ML-DFT-r2SCAN gives the cubic Nd₂ZnTe₄(310) surface [No. 227] a surface energy of 0.41 J/m².
ML-r2SCAN+rVV10 predicts that the (011) surface of In4Se3S [Cm] has a surface energy of 0.53 J/m².